formula & symmetry & theory & long-wavelength Δn \\
\hline
Li$_5$Nb$_6$O$_{18}$ & P1 & ML-r2SCAN shifted to the HSE06 gap & 0.119 \\
K2TlRhF6 & R-3 & ML-r2SCAN+rVV10 shifted to the HSE06 gap & 0.0100 \\
MgSrMnO4 & I4mm & ML-r2SCAN+U shifted to the HSE06 gap & 0.049 \\
YKW$_2$O$_8$ & C2/m & ML-r2SCAN shifted to the HSE06 gap & 0.063 \\
KAg$_2$BiCl$_6$ & R-3 & ML-r2SCAN+rVV10 shifted to the HSE06 gap & 0.048 \\
RbHgPo & Immm & ML-r2SCAN+rVV10 shifted to the HSE06 gap & 1.18 \\
TlAgInCl6 & #2 & ML-r2SCAN+rVV10 shifted to the HSE06 gap & 0.45 \\
C12H36Cl2MoP4 & I-42m & ML-r2SCAN+rVV10 shifted to the HSE06 gap & 0.0233 \\
huntite-type HoAl$_3$(BO$_3$)$_4$ & - & ML-r2SCAN shifted to the HSE06 gap & 0.056 \\
BaCaAg$_2$P$_2$ & P-3m1 & ML-r2SCAN shifted to the HSE06 gap & 0.42 \\
ZnMn$_3$O$_{10}$ & P-1 & ML-r2SCAN+U shifted to the HSE06 gap & 0.33 \\
La$_3$TiO$_5$(OH)$_3$ & P2$_1$/m & ML-r2SCAN shifted to the HSE06 gap & 0.0263 \\
Li$_3$IrF$_6$ & P2$_1$/c & ML-r2SCAN shifted to the HSE06 gap & 0.0134 \\
Tl3US4 & P321 & ML-r2SCAN+rVV10 shifted to the HSE06 gap & 0.054 \\
Na26GaNb7O32 & P1 & ML-r2SCAN shifted to the HSE06 gap & 0.0215 \\
FeHNO$_4$ & R-3 & ML-r2SCAN shifted to the HSE06 gap & 0.100 \\
KH2AsO4 & Pmn21 & ML-r2SCAN shifted to the HSE06 gap & 0.041 \\
Ge$_{15}$H$_{12}$N$_2$O$_3$ & P2$_1$ & ML-r2SCAN+rVV10 shifted to the HSE06 gap & 0.139 \\
ScIn$_3$F$_6$ & Fmmm & ML-r2SCAN shifted to the HSE06 gap & 0.37 \\
(NH$_4$)$_2$V$_3$Cl$_8$ & P4bm & ML-r2SCAN+U+rVV10 shifted to the HSE06 gap & 0.052 \\
Y$_2$SnS$_4$ & C2/m & ML-r2SCAN+rVV10 shifted to the HSE06 gap & 0.148 \\
C$_{13}$H$_8$N$_2$O$_5$ & P-1 & ML-r2SCAN+rVV10 shifted to the HSE06 gap & 0.55 \\
RbLiSeO$_4$ & Pna2$_1$ & ML-r2SCAN shifted to the HSE06 gap & 0.0050 \\
Mg6I5Cl7 & Amm2 & ML-r2SCAN+rVV10 shifted to the HSE06 gap & 0.049 \\